formula  space group  case  method  surface formation energy [J m-2]
Hf4RhCu  Cmmm  (100) face  ML-r2SCAN+rVV10  2.33